{"formula": "rhombohedral Th2ZrO6", "sg": "R-3", "xc": "ML-r2SCAN", "static dielectric constant ε_0": 23.2}
{"formula": "tetragonal Ba2SeS6", "sg": "P42/nmc", "xc": "ML-r2SCAN and r2SCAN+rVV10", "static dielectric constant ε_0": 10.6}
{"formula": "monoclinic Ca2Co(OK)6", "sg": "P21/c", "xc": "ML-r2SCAN+U and HSE06", "static dielectric constant ε_0": 10.3}
{"formula": "K2NiO2", "sg": "I4/mmm", "xc": "ML-r2SCAN+U and HSE06", "static dielectric constant ε_0": 5.99}